Machine-learning estimates, not calculations

LuRh2(111) grown on TiW(111) [bcc (111)] by ML-predicted r2SCAN+rVV10 → work of interfacial separation 5.46 J/m²
NiAs(10-11) grown on HoTl(100) by ML-predicted r2SCAN+rVV10 → work of interfacial separation 3.46 J/m²
NbRh3(100) grown on AlInP2(001) [zincblende (100)] by ML-predicted r2SCAN+rVV10 (remark: this method failed a lab check: work of separation) → work of interfacial separation 3.07 J/m²
C2/m TaAs2(20-1) on P42/mnm IrO2(100) by ML-predicted r2SCAN+rVV10 → work of interfacial separation 2.5 J/m²
ScGe(010) grown on CaZn2P2(10-11) by ML-predicted r2SCAN+rVV10 (remark: this method failed a lab check: work of separation) → work of interfacial separation 1.4 J/m²
Fe(110) grown on FeAl6(001) by ML-predicted r2SCAN+rVV10 → work of interfacial separation 4.08 J/m²
P6/mmm YCo5(10-10) on P-3m1 BaMg2Bi2(10-11) by ML-predicted r2SCAN+rVV10 (remark: this method failed a lab check: work of separation) → work of interfacial separation 1.67 J/m²
R-3m Ti5Al2C3(0001) on Fdd2 PtF4(100) by ML-predicted r2SCAN+rVV10 (remark: this method failed a lab check: work of separation) → work of interfacial separation 6.26 J/m²
Fm-3m LiF(100) on P42/mnm FeF2(001) by ML-predicted r2SCAN+rVV10 → work of interfacial separation 0.7 J/m²
TaN-terminated Ta2N(10−11) (ε-Fe2N structure)/Tl(0001) interface by ML-predicted r2SCAN+rVV10 (remark: this method has passed no lab check, and failed one on pairs that react) → work of separation (WoS) 1.43 J/m²
TlSbTe2(0001) grown on Sb2Te3(0001) by ML-predicted r2SCAN+rVV10 → work of interfacial separation 0.31 J/m²
TiRu(111) grown on ZrSi2(001) by ML-predicted r2SCAN+rVV10 → work of interfacial separation 4.08 J/m²
ZrC(100) grown on ZrMo2(100) by ML-predicted r2SCAN+rVV10 → work of interfacial separation 3.44 J/m²
Ti6Ge5(010) grown on CaF2(110) by ML-predicted r2SCAN+rVV10 (remark: this method failed a lab check: work of separation) → work of interfacial separation 1.19 J/m²
Pd(111) grown on trigonal SiO2(01-11) by ML-predicted r2SCAN+rVV10 (remark: this method failed a lab check: work of separation) → work of interfacial separation 1.58 J/m²
Pt3Ge2(100) grown on WC(11-20) by ML-predicted r2SCAN+rVV10 → work of interfacial separation 3.81 J/m²